Calculated results with some random noise added

Task: estimate the approximate HSE06 result for an Al_Hf substitution in monoclinic HfO2 (remark: the host may rearrange around Al_Hf(+1)).
Answer: ε(+1/0) referenced to the valence band edge 0.64 eV